Estimates for ideal, clean interfaces

We ran ML-r2SCAN+rVV10 on cubic VIr3(100) with a tetragonal Fe2B(001) overlayer and found that its interfacial work of separation is 5.74 J/m^2.
When orthorhombic Cu3Al(001) with a hexagonal Sr(0001) overlayer is calculated with ML-r2SCAN+rVV10, the interfacial work of separation is 1.96 J/m^2.
We ran ML-r2SCAN+rVV10 on orthorhombic Rb2Se3(010) with an orthorhombic NaMgF3(101) overlayer and found that its interfacial work of separation is 0.58 J/m^2.
We ran ML-r2SCAN+rVV10 on Pm-3m NbO(100) on P4/nmm LaOF(100) (remark: this method failed a lab check: work of separation) and found that its interfacial work of separation is 1.32 J/m^2.
When P6322 Ni3N(0001) on P4/mmm MnIr(110) is calculated with ML-r2SCAN+rVV10, the interfacial work of separation is 4.57 J/m^2.
We ran ML-r2SCAN+rVV10 on cubic DyH2(111) with a trigonal ZrTe2(0001) overlayer and found that its interfacial work of separation is 0.98 J/m^2.
When rhombohedral YI3(0001) with a hexagonal ZnS(0001)A [4H polytype] overlayer is calculated with ML-r2SCAN+rVV10, the interfacial work of separation is 0.64 J/m^2.
When hexagonal K3P(0001) with a cubic DyH2(111) overlayer is calculated with ML-r2SCAN+rVV10 (remark: this method failed a lab check: work of separation), the interfacial work of separation is 0.39 J/m^2.
When the Al-terminated LiAlO2(101)/Ag(111) interface is calculated with ML-r2SCAN+rVV10 (remark: this method failed a lab check: a work of adhesion's change between two substrates), the interfacial work of separation is 0.91 J/m^2.
We ran ML-r2SCAN+rVV10 on Fd-3m LaNi2(100) on Pm-3m HoTl(110) and found that its interfacial work of separation is 2.35 J/m^2.
When cubic VTc(110) with an orthorhombic TiSi(110) overlayer is calculated with ML-r2SCAN+rVV10, the interfacial work of separation is 4.39 J/m^2.
We ran ML-r2SCAN+rVV10 on orthorhombic PdGe(011) with a cubic V(100) overlayer and found that its interfacial work of separation is 3.08 J/m^2.
When monoclinic Bi2O3(010) with a TiSi2(001) [Cmcm] overlayer is calculated with ML-r2SCAN+rVV10 (remark: this method failed a lab check: work of separation), the interfacial work of separation is 0.89 J/m^2.
We ran ML-r2SCAN+rVV10 on tetragonal CdAs2(100) with a tetragonal BaS3(100) overlayer and found that its interfacial work of separation is 0.79 J/m^2.
When P63/mmc Cd(0001) on I4/mcm Hf2Ge(112) is calculated with ML-r2SCAN+rVV10, the interfacial work of separation is 2.14 J/m^2.
When orthorhombic PrScO3(100) with a cubic Cu3TaS4(110) overlayer is calculated with ML-r2SCAN+rVV10, the interfacial work of separation is 1.12 J/m^2.
We ran ML-r2SCAN+rVV10 on cubic GaSb(110) with a cubic ZrCoBi(110) overlayer and found that its interfacial work of separation is 2.17 J/m^2.
We ran ML-r2SCAN+rVV10 on cubic ZrRu(100) with a rhombohedral NiS(11-20) overlayer and found that its interfacial work of separation is 3.65 J/m^2.
When tetragonal Mo2N(001) with a cubic ScNi2(100) overlayer is calculated with ML-r2SCAN+rVV10, the interfacial work of separation is 3.34 J/m^2.
When P6/mmm ThNi2(0001) on P-3m1 CaI2(0001) is calculated with ML-r2SCAN+rVV10 (remark: this method failed a lab check: work of separation), the interfacial work of separation is 0.41 J/m^2.
When trigonal BaSb2O6(10-12) with a rhombohedral LaAlO3(01-12) overlayer is calculated with ML-r2SCAN+rVV10, the interfacial work of separation is 2.27 J/m^2.
When Fm-3m NaI(100) on R-3m CdCl2(0001) is calculated with ML-r2SCAN+rVV10, the interfacial work of separation is 0.16 J/m^2.
We ran ML-r2SCAN+rVV10 on tetragonal TiAl(001) with a hexagonal Hf3Al3C5(0001) overlayer and found that its interfacial work of separation is 3.82 J/m^2.
When the LaGaO3(120)/Nb(110) interface is calculated with ML-r2SCAN+rVV10 (remark: this method failed a lab check: a work of adhesion's change between two substrates), the interfacial work of separation is 2.35 J/m^2.
We ran ML-r2SCAN+rVV10 on tetragonal V3B2(201) with a cubic Mo3Si(110) overlayer and found that its interfacial work of separation is 5.14 J/m^2.
When orthorhombic GeSe(100) with a rhombohedral RbTmS2(10-14) overlayer is calculated with ML-r2SCAN+rVV10, the interfacial work of separation is 0.6 J/m^2.
We ran ML-r2SCAN+rVV10 on orthorhombic ZnGeN2(100) with a cubic Pd(100) overlayer (remark: this method failed a lab check: work of separation) and found that its interfacial work of separation is 2.57 J/m^2.
When Cr(110) on RuB2(210) (ruthenium diboride structure) is calculated with ML-r2SCAN+rVV10 (remark: this method has passed no lab check, and failed one on pairs that react), the interfacial work of separation is 3.95 J/m^2.
When tetragonal Ba2ZrO4(001) with a trigonal Co2AlSi2(01-11) overlayer is calculated with ML-r2SCAN+rVV10 (remark: this method failed a lab check: work of separation), the interfacial work of separation is 1.06 J/m^2.
When tetragonal BaCu2O2(001) with a cubic Na(100) overlayer is calculated with ML-r2SCAN+rVV10 (remark: this method failed a lab check: work of separation), the interfacial work of separation is 1.02 J/m^2.
When tetragonal K2PdCl4(201) with a tetragonal HfO2(100) overlayer is calculated with ML-r2SCAN+rVV10, the interfacial work of separation is 0.56 J/m^2.
We ran ML-r2SCAN+rVV10 on P2/c YTaO4(010) on P-3m1 Pr2O3(0001) and found that its interfacial work of separation is 1.48 J/m^2.